Surrogate-model predictions

When P4/mbm Nb3Si2(100) on P63/mmc Tb(10-11) is calculated with ML-estimated r2SCAN+rVV10, the ideal work of separation is 3.5 J/m^2.
When YbHg(110) (Pm-3m)/titanium trialuminide (001) (I4/mmm) is calculated with ML-estimated r2SCAN+rVV10, the ideal work of separation is 2.3 J/m^2.